Machine-learning estimates, not calculations

| Formula | Method | Remark | Result |
|---|---|---|---|
| I4/mmm ZrAl3 (001)/R-3c LaCuO3 (01-12) | ML-predicted r²SCAN+rVV10 | - | work per unit area to separate the interface into two free surfaces 6.58 J m⁻² |
| Imm2 Cu2SnTe3(010) on R-3c LaCuO3(10-14) | ML-predicted r²SCAN+rVV10 | - | work per unit area to separate the interface into two free surfaces 0.77 J m⁻² |
| P6_3/mmc Hf (10-10)/P-3m1 SnSe2 (0001) | ML-predicted r²SCAN+rVV10 | this method failed a lab check: work of separation | work per unit area to separate the interface into two free surfaces 3.57 J m⁻² |
| Pnma BaBr2 (100)/P4_2/mnm Bi2MgO6 (100) | ML-predicted r²SCAN+rVV10 | - | work per unit area to separate the interface into two free surfaces 0.71 J m⁻² |
| P6_3/mmc WSe2 (0001)/Fm-3m Rb2Se (111) | ML-predicted r²SCAN+rVV10 | - | work per unit area to separate the interface into two free surfaces 0.24 J m⁻² |
| Pn-3m Cu2O(111) on R-3m B6P(01-12) | ML-predicted r²SCAN+rVV10 | - | work per unit area to separate the interface into two free surfaces 2.87 J m⁻² |
| Cmcm TiSi2 (001)/Pm-3m CoGa (110) | ML-predicted r²SCAN+rVV10 | - | work per unit area to separate the interface into two free surfaces 2.94 J m⁻² |
| P-6m2 MoC (11-20)/Pm-3m PrB6 (111) | ML-predicted r²SCAN+rVV10 | - | work per unit area to separate the interface into two free surfaces 3.3 J m⁻² |
| Ir(111) on Ga-ended Ti2GaC(0001) (211 MAX structure) | ML-predicted r²SCAN+rVV10 | this method has passed no lab check, and failed one on pairs that react | reversible work per unit area to separate the interface into two free surfaces 4.38 J m⁻² |
| Im-3m Mo (110)/F-43m CdTe (100) | ML-predicted r²SCAN+rVV10 | this method failed a lab check: work of separation | work per unit area to separate the interface into two free surfaces 1.92 J m⁻² |
| P6_3/mmc Cr2AlC (0001)/P6_3/mmc NbSe2 (0001) | ML-predicted r²SCAN+rVV10 | - | work per unit area to separate the interface into two free surfaces 2.7 J m⁻² |
| P-6m2 TaN(10-11) on P6/mmm VB2(10-11) | ML-predicted r²SCAN+rVV10 | - | work per unit area to separate the interface into two free surfaces 5.9 J m⁻² |
| Fm-3m ThO2 (110)/I4/mmm Sr2TiO4 (001) | ML-predicted r²SCAN+rVV10 | - | work per unit area to separate the interface into two free surfaces 1.53 J m⁻² |
| R-3m NaLuS2 (10-14)/P4mm PbTiO3 (100) | ML-predicted r²SCAN+rVV10 | - | work per unit area to separate the interface into two free surfaces 1.62 J m⁻² |
| I4/mcm Mo2B (101)/Cmcm YGe (111) | ML-predicted r²SCAN+rVV10 | - | work per unit area to separate the interface into two free surfaces 3.21 J m⁻² |
| CuPd (110)/Zr-terminated ZrB2 (0001) (aluminium diboride type) | ML-predicted r²SCAN+rVV10 | this method has passed no lab check, and failed one on pairs that react | reversible work per unit area to separate the interface into two free surfaces 4.63 J m⁻² |
| Pm-3m NdB6 (111)/Fm-3m PrH2 (111) | ML-predicted r²SCAN+rVV10 | - | work per unit area to separate the interface into two free surfaces 1.51 J m⁻² |
| Fm-3m Co2FeAl(111) on R-3m KDyS2(0001) | ML-predicted r²SCAN+rVV10 | this method failed a lab check: work of separation | work per unit area to separate the interface into two free surfaces 0.72 J m⁻² |
| P-6m2 WC (10-11)/P6/mmm YGa2 (11-20) | ML-predicted r²SCAN+rVV10 | - | work per unit area to separate the interface into two free surfaces 3.07 J m⁻² |
| R-3m BaSiF6 (10-10)/Fm-3m MnS (100) | ML-predicted r²SCAN+rVV10 | - | work per unit area to separate the interface into two free surfaces 0.44 J m⁻² |
| P63/mmc Os(10-10) on I-42d CuGaSe2(101) | ML-predicted r²SCAN+rVV10 | this method failed a lab check: work of separation | work per unit area to separate the interface into two free surfaces 2.11 J m⁻² |
| Fd-3m ZrW2 (111)/Fm-3m YH2 (111) | ML-predicted r²SCAN+rVV10 | - | work per unit area to separate the interface into two free surfaces 2.59 J m⁻² |
| P2_13 PdGa (100)/Pn-3m Ag2O (100) | ML-predicted r²SCAN+rVV10 | this method failed a lab check: work of separation | work per unit area to separate the interface into two free surfaces 2.58 J m⁻² |
| P63/mmc Ta3AlC2(0001) on I4/m Nb4N5(100) | ML-predicted r²SCAN+rVV10 | - | work per unit area to separate the interface into two free surfaces 3.78 J m⁻² |